crystal, space group, system, functional, remark, formation energy with Fermi level at valence band top (charge +2) [eV]
BaF2 (barium fluoride), No. 62, "nitrogen substitutional on fluorine (NF), in the growth that favours it most", ML-r²SCAN with HSE06 band edges, further charges may be stable, -2.96